Neural-network predictions for known or invented materials (not simulated directly)

Task: estimate the ML-r2SCAN with HSE06 band edges result for a Ti2In5 contact on c-BN(001) (remark: this method failed a lab check).
Answer: Schottky barrier to the conduction band 2.92 eV

Task: estimate the ML-DFT-r2SCAN result for Ru and Sb on each other's sites in Hf6RuSb2 (P-62m) (charge: 0).
Answer: total energy change on exchanging the positions of two nearby atoms 1.70 eV

Q: What does an ML model of the study of a defect (r2SCAN, against HSE06's band edges) give for interstitial Ni in Sr3CaO4 (Pm-3m) (remark: further charges may be stable)?
A: The E_form (mid-gap Fermi level, growth conditions favoring the defect) is 3.52 eV.

Q: What does ML-HSE06 + SOC give for Ge0.9375Sn0.0625/Si0.90625Sn0.09375 on Si0.5Ge0.5(001) (remark: this method failed a lab check)?
A: The barrier height for holes going from the first layer to the second layer is 0.79 eV.

Task: estimate the ML-r2SCAN with HSE06 band edges result for TiZn3 on α-Ga2O3(0001) (remark: this method failed a lab check).
Answer: Schottky barrier to the conduction band 0.24 eV

Task: estimate the ML model of a learned potential result for amorphous Al56Si39Ti5 oxide.
Answer: mass density 2.58 g/cm3

Q: What does ML-DFT-r2SCAN give for Be4ZrN4 (C2/c, No. 15)?
A: The estimated band-gap energy is 2.06 eV.

Task: estimate the ML-DFT-r2SCAN result for the (010) face of MgSiN2 (Pna21, No. 33) (from the bulk band edges).
Answer: ionization potential (IP) 5.78 eV

Task: estimate the ML-DFT-r2SCAN result for the (11-20) face of Sc2PBSe (P-6m2, No. 187).
Answer: WF 3.64 eV

Task: estimate the ML-DFT-r2SCAN result for crystalline MoRu on amorphous Al2O3 (remark: a learned potential made the glass).
Answer: unrelaxed work of adhesion 2.30 J/m²

Task: estimate the ML-r2SCAN+rVV10 with HSE06 band edges result for PbZrO3(001) covered by Pd5B2(11-1) (remark: this method failed a lab check).
Answer: Schottky barrier to the conduction band 1.28 eV

Q: What does ML-r2SCAN with HSE06 band edges give for a NbB contact on Ge(110) (remark: this method failed a lab check)?
A: The Schottky barrier to the conduction band is 0.51 eV.